Surrogate-model predictions

Q: What does ML-predicted HSE06 give for interstitial Mo atoms, q = +4 in SiC (4H)?
A: The migration barrier is 2.49 eV.